Estimated by a model fitted to DFT

Calculations on a single In atom replacing Hf as a nearest neighbour of a single In atom replacing Hf in ferroelectric orthorhombic HfO2 with surrogate HSE06 yield an energy gain upon In_Hf(-1) + In_Hf(-1) → In_Hf–In_Hf(-2) of -0.12 eV.
Calculations on the Li_B-Sb_B pair in h-BN (P63/mmc) with ML-estimated HSE06 yield a neutral-state association energy of 4.37 eV.
With surrogate HSE06, we obtain for Be substituting for Zr paired with Ti replacing a Hf atom in HfZrO4 (Pc) (an ordered alloy) a stabilization energy of the pair in Be_Zr(-1) + Ti_Hf(0) → Be_Zr–Ti_Hf(-1) of 0.28 eV.
With ML-estimated HSE06, we obtain for one Sn atom in place of a host Ga atom and the Be_i defect side by side in wurtzite GaN a pair binding energy for a Fermi level at mid-gap of -1.06 eV.